A fitted model's guesses for possibly hypothetical materials (not simulated directly).

ML-HSE06 run on Mo2InCsO8 [P-1, #2] finished: ε_inf = 3.0
ML-r2SCAN run on GdScSi [P4/nmm] finished: predicted electronic band gap = 0.0 eV
ML-r2SCAN run on Rh host with Ba solute at T = 900 K finished: free energy change per solute atom on segregation from the bulk to grain boundaries = -2.1 eV
ML-r2SCAN+rVV10 run on R3m InSe(0001) on Pnma BaCu2Se2(101) (remark: this method failed a lab check) finished: interface separation energy = 0.4 J m-2
ML-r2SCAN run on amorphous ZnO-In2O3-SnO2 (molar ratio 63.6:29.9:6.5) (remark: a learned potential made the glass) finished: static relative permittivity = 15
an ML model of a dielectric-dependent hybrid+SOC run on NaSbO3/K0.5Na0.5SbO3 on GdScO3(001) (remark: this method failed a lab check) finished: conduction band step from NaSbO3 to K0.5Na0.5SbO3 = -0.7 eV
ML-r2SCAN+rVV10 run on amorphous PbO–La2O3–BaO (63.8 mol% PbO, 22.7 mol% La2O3, 13.5 mol% BaO) (remark: a learned potential made the glass) finished: density = 7.0 g/cm³
ML-r2SCAN run on amorphous Co80La16W4 (at.%) (remark: a learned potential made the glass; the modulus is about 15% above a fully relaxed glass's) finished: Young's modulus = 89 GPa
ML-r2SCAN run on Sn5La [P6/mmm, #191], (11-20) surface finished: work function φ = 3.9 eV
ML-HSE06 run on Al5GaZn4S12 [P1, #1] finished: ε_inf = 4.8
ML-r2SCAN run on Cd3AlY3Ca6O15 [Cm, #8], (010) surface finished: VBM depth below vacuum = 4.7 eV
ML-r2SCAN run on Sc3C2 [Pnnm, #58], (031) surface finished: specific surface energy = 1.5 J m-2